Estimates, from a fitted model

ML-estimated band gap [electron-volts]:
AgAlS1.9Se0.1 3.21
Zn0.39Cd2.61P2 0.80
Al0.37Ga0.63N 4.19
Bi3I0.95Cl0.05O4 [C2/c, #15] 2.58
Ba2HfCu2S5 1.62
Rb2Sn2ClBr5 2.38
TaCu3S3.4Se0.6 2.66
LiGa0.8In0.2Te2 1.91
Na2SnSb2 0.60
Cs4HgSe3.9Mo0.1HO0.5 1.80
CsHoGeS4 [P212121] 3.20
Li2Hf0.75Ti0.25GeO5 4.63
Rb3CuTeSe9 1.45
Ba2EuTaO6 3.83
Bi0.97Sb0.03Se2 0.80
Cu0.585Ag0.065La0.615Ge0.375S2 2.39